# Surrogate-model predictions for materials that may not exist (not simulated directly)

| crystal | symmetry | method | remark | result |
|---|---|---|---|---|
| Pd3RhCa8 | R-3m | ML-r²SCAN+rVV10 | - | bulk-to-shear modulus ratio 2.2 |
| Hf3CO4 | Cmcm | ML-DFT-r2SCAN | - | zero-point energy (ZPE) 68 meV per atom |
| SrMg3Ni4Ge8 | P4/mmm | ML-DFT-r2SCAN | - | 700–1350 nm absorption cross section per volume of a sphere in water in the small-particle limit 4.4 μm²/μm³ |
| CoNi2Sc8 | C2/m | ML-DFT-r2SCAN | - | 550 nm reflectance 49 % |
| zinc difluoride (ZnF2) | P42/nmc | ML-DFT-r2SCAN | - | predicted min. direct gap 4.5 eV |
| Bi7SbP8Cl16 | Cc | ML-r²SCAN+rVV10 shifted to the HSE06 gap | - | predicted absorption edge offset above E_g 0.13 eV |
| BLa2Bi3O9 | P-1 | ML-r²SCAN+U shifted to the HSE06 gap | - | predicted absorption edge offset above E_g 0.26 eV |
| amorphous Al24Ga10La6O60 | - | ML-r²SCAN with HSE06's shift | a learned potential made the glass; this method failed a lab check | refractive index at a wavelength of 633 nm 1.78 |